Surrogate-model predictions

We ran estimated r2SCAN+rVV10 on BaNb7O9(001) on a WC(11-20) substrate and found that its W_sep is 1.8 J/m2. We ran estimated r2SCAN+rVV10 on PtSe2(0001) on a MoSe2(0001) substrate (remark: this method failed a lab check: work of separation) and found that its W_sep is 0.3 J/m2. When Ta4AlC3(0001) on a Th(110) substrate is calculated with estimated r2SCAN+rVV10, the W_sep is 3.2 J/m2. We ran estimated r2SCAN+rVV10 on Ba3SnO(111) on a Co2AlSi2(0001) substrate and found that its W_sep is 2.1 J/m2.